Machine-learning estimates, not calculations

We ran surrogate HSE06 on the V_Ge-V_Ge complex in rutile GeO2 and found that its complex binding energy for total charge 0 is 1.62 eV.
We ran surrogate HSE06 on the Zn_Y-Zr_Y pair in bixbyite Y2O3 and found that its binding energy at E_F = the conduction band's bottom is 0.12 eV.